Machine-learning estimates, not calculations

Calculations on Im-3m Ta(100) on I4/mmm VNi3(112) with ML-estimated r²SCAN+rVV10 yield a work of separation W_sep of 4.6 J m⁻².
With ML-estimated r²SCAN+rVV10, we obtain for the interface between Cu(111) and W₂B(101) (CuAl2 type) (remark: this method has passed no lab check, and failed one on pairs that react) a work of separation W_sep of 3.9 J m⁻².
With ML-estimated r²SCAN+rVV10, we obtain for cubic MgAg(110)/cubic PbS(111) (remark: this method failed a lab check: work of separation) a work of separation W_sep of 0.5 J m⁻².
Calculations on Fd-3m YPt2(110) on Fm-3m ZrB12(100) with ML-estimated r²SCAN+rVV10 yield a work of separation W_sep of 3.2 J m⁻².
With ML-estimated r²SCAN+rVV10, we obtain for α-W(111)/orthorhombic SiS₂(010) (remark: this method failed a lab check: work of separation) a work of separation W_sep of 2.1 J m⁻².
With ML-estimated r²SCAN+rVV10, we obtain for cubic YZn(110)/cubic NiAl(110) a work of separation W_sep of 2.8 J m⁻².
With ML-estimated r²SCAN+rVV10, we obtain for Imm2 Cu2GeTe3(010) on P63/mmc SrCuAs(10-12) (remark: this method failed a lab check: work of separation) a work of separation W_sep of 1.1 J m⁻².
Calculations on cubic LaSn₃(110)/cubic NaBr(110) with ML-estimated r²SCAN+rVV10 (remark: this method failed a lab check: work of separation) yield a work of separation W_sep of 0.4 J m⁻².
Calculations on the interface between Ti(0001) and In₂O₃(112̄0) (corundum structure) with ML-estimated r²SCAN+rVV10 (remark: this method failed a lab check: a work of adhesion's change between two substrates) yield a work of separation W_sep of 5.5 J m⁻².
With ML-estimated r²SCAN+rVV10, we obtain for CsCl-type SmRh(110)/trigonal SiO₂(101̄0) (remark: this method failed a lab check: work of separation) a work of separation W_sep of 3.2 J m⁻².
Calculations on cubic PtAl(100)/B2 YAg(100) with ML-estimated r²SCAN+rVV10 yield a work of separation W_sep of 3.2 J m⁻².
With ML-estimated r²SCAN+rVV10, we obtain for orthorhombic LaRh(010)/cubic LuPd(110) a work of separation W_sep of 1.8 J m⁻².
Calculations on R-3m CuAlO2(11-20) on Cmcm Sr2Ta2O7(010) with ML-estimated r²SCAN+rVV10 yield a work of separation W_sep of 1 J m⁻².
With ML-estimated r²SCAN+rVV10, we obtain for Im-3m Ta(100) on P4/mbm YB4(001) a work of separation W_sep of 6.3 J m⁻².
With ML-estimated r²SCAN+rVV10, we obtain for orthorhombic Ba₂ZnAs₂(110)/orthorhombic AlInN₂(100) [wurtzite (11-20)] a work of separation W_sep of 1 J m⁻².
With ML-estimated r²SCAN+rVV10, we obtain for P63mc AlN(10-10) on Pnnm FeAs2(001) a work of separation W_sep of 2 J m⁻².